Estimated by a model fitted to DFT

When Be_Al–Sn_Al in wurtzite AlN (P6_3mc) is calculated with surrogate HSE06, the Eb for Fermi level in the middle of the gap (positive if bound) is 0.7 eV.
We ran estimated HSE06 on Li_Y–Si_O in bixbyite Y2O3 and found that its Eb for Fermi level in the middle of the gap (positive if bound) is 4.2 eV.